However they are worded, all statements below give machine-learned estimates of the named method's results, not calculations or measurements. Some random noise has been added.

For reference, the estimated DFT-HSE06 Eb (neutral pair from neutral constituents, positive if bound) for the O–Co complex (Oᵢ–Coᵢ) in rutile TiO₂ (P4₂/mnm, tetragonal) is 2.7 eV.
Estimated DFT-HSE06 | interstitial Au next to interstitial Cr in rhombohedral LaAlO3 (R-3c) | pairing energy (positive = bound) for neutral pair from neutral constituents | about 2.9 eV
For the Sb(0001)/C54-structured TiSi2(111) interface after the addition of 3.6 H atoms per square nanometre (remark: this method has passed no lab check, and failed one on pairs that react), estimated r²SCAN+rVV10 gives the work of adhesion (energy per area to part the interface into relaxed surfaces, leaving the impurity where the energy is lower) as 0.5 J/m2.
The short answer is that the estimated DFT-HSE06 binding energy of the complex for neutral defects (positive if bound) for a nearest-neighbor Sb_Ge–C_i pair in germanium is 0.53 eV.
Modelling In(101) in contact with Ti5Si3(10-10) across an interface containing C at 2.6 atoms per nm² (remark: not checked against measurements) with estimated DFT-r2SCAN, one finds that the relaxed work of separation is 1.26 J/m2.
In estimated DFT-HSE06, the binding energy (positive if they attract) (between neutral defects) associated with a pair made of B replacing Zr and vanadium replacing Zr in zircon-type ZrSiO<sub>4</sub> is about 5.2 eV.
With estimated DFT-HSE06, the Eb (> 0 is attractive) for neutral defects for the (Al_Si–In_Si) defect complex in zinc-blende Si₀.₅Ge₀.₅ (modeled as an ordered alloy) is about 0.4 eV.
For reference, the estimated DFT-HSE06 total vacancy-dopant binding energy for the vacancy-dopant cluster TeBe2V in Si (remark: all defects neutral) is 6.4 eV.
The estimated DFT-HSE06 binding energy for neutral pair from neutral constituents (positive if bound) for the chromium–oxygen complex (Cr_i–O_i) in zinc-blende SiGe (an ordered alloy) is 0.6 eV.
At the estimated r²SCAN+rVV10 level, the interfacial work of separation (both surfaces relaxed, impurity retained by the one that binds it more strongly) for Al-terminated Ta2AlC(0001) coated with Al3Sc(111), with C at a dose of 1.2e15 cm^-2 at the boundary (remark: this method has passed no lab check, and failed one on pairs that react) is 2.5 J/m2.
